Estimated by a model fitted to DFT

At the ML-r²SCAN+rVV10 level, Cmcm ZrSi2(010) on Pm-3n W(110) shows a work of separation of 4.65 J/m².
According to ML-r²SCAN+rVV10, cubic BAs(100)/orthorhombic CaSO₄(010) has a work of separation of 0.35 J/m².
At the ML-r²SCAN+rVV10 level, rhombohedral RbTmO₂(0001)/α-BiTaO₄(010) shows a work of separation of 0.73 J/m².
According to ML-r²SCAN+rVV10, bcc Ta(110)/cubic MgSe₂(110) (remark: this method failed a lab check: work of separation) has a work of separation of 3.04 J/m².
According to ML-r²SCAN+rVV10, orthorhombic Pt₃Ge₂(100)/bcc Ta(110) has a work of separation of 4.47 J/m².
According to ML-r²SCAN+rVV10, Ce(111) bonded to Ti₅Si₃(10−10) (remark: this method has passed no lab check, and failed one on pairs that react) has a work of separation of 2.77 J/m².
According to ML-r²SCAN+rVV10, Pm-3m SrMg(100) on Fm-3m LiF(100) (remark: this method failed a lab check: work of separation) has a work of separation of 0.33 J/m².
According to ML-r²SCAN+rVV10, P-62m TaN(11-20) on Pm-3m SrZrO3(100) (remark: this method failed a lab check: work of separation) has a work of separation of 1.67 J/m².
At the ML-r²SCAN+rVV10 level, tetragonal TiAl(101)/orthorhombic Sr₂Si(010) (remark: this method failed a lab check: work of separation) shows a work of separation of 1.79 J/m².
According to ML-r²SCAN+rVV10, cubic Ir(111)/monoclinic TiO(001) has a work of separation of 3.99 J/m².
According to ML-r²SCAN+rVV10, fcc Al(111)/trigonal NiTe₂(0001) has a work of separation of 0.92 J/m².
According to ML-r²SCAN+rVV10, orthorhombic Ru₂Si(001)/bcc W(110) has a work of separation of 5.07 J/m².
At the ML-r²SCAN+rVV10 level, P4/mmm NbIr(101) on Fm-3m K2PdCl6(100) (remark: this method failed a lab check: work of separation) shows a work of separation of 1.33 J/m².
At the ML-r²SCAN+rVV10 level, β-Mo₂N(100)/tetragonal ZrH₂(101) shows a work of separation of 3.04 J/m².
According to ML-r²SCAN+rVV10, bcc W(100)/tetragonal FeNi(100) has a work of separation of 5.13 J/m².
According to ML-r²SCAN+rVV10, fcc Al(100)/cubic KCl(100) (remark: this method failed a lab check: work of separation) has a work of separation of 0.24 J/m².
According to ML-r²SCAN+rVV10, tetragonal LaOF(001)/cubic GaAs(110) has a work of separation of 0.95 J/m².
According to ML-r²SCAN+rVV10, C2/m TaSb2(10-1) on Fddd TiSi2(111) has a work of separation of 1.28 J/m².
According to ML-r²SCAN+rVV10, orthorhombic YF₃(010)/cubic BaZrO₃(100) has a work of separation of 0.65 J/m².
At the ML-r²SCAN+rVV10 level, antiperovskite Ti₃AlN(100)/bcc V(110) shows a work of separation of 3.97 J/m².
According to ML-r²SCAN+rVV10, orthorhombic Ti₆Ge₅(110)/hexagonal GaN(10-10) (remark: this method failed a lab check: work of separation) has a work of separation of 2.19 J/m².
At the ML-r²SCAN+rVV10 level, P4132 Nb3Al2C(100) on Pnma GeS(001) (remark: this method failed a lab check: work of separation) shows a work of separation of 1.79 J/m².
At the ML-r²SCAN+rVV10 level, cubic MgPd(110)/tetragonal Mo₃B₂(201) shows a work of separation of 3.33 J/m².
According to ML-r²SCAN+rVV10, L12 Ni₃Si(100)/tetragonal Ba₂Nb₅O₉(001) has a work of separation of 1.91 J/m².